Approximate values: calculated results with some random noise added.

Here the segregation energy per defect for a Σ7(123) grain boundary in W with substitutional O at its most open site is given by approximate LDA (VASP, on a learned potential's structure) as about -3.78 eV.
Within approximate HSE06 (Ansatz, on a learned potential's structure, mesh ang: 32), the segregation energy per defect for the W Σ3(112) GB with interstitial O at site 1 comes to -1.65 eV.
Note that the approximate r²SCAN segregation energy per defect for a Σ7(123) grain boundary in Mo with S at interstitial site 1, C at interstitial site 3 and substitutional S at the tight site is -1.71 eV.
In the case of the Mo Σ3(111) GB with interstitial C at site 3, the segregation energy per defect from approximate r²SCAN is about -0.96 eV.
Approximate r2SCAN (VASP, on a learned potential's structure, mesh ang: 27) predicts the segregation energy per defect for the Cu Σ5(100) twist GB containing a vacancy at the expanded site to be -0.84 eV.
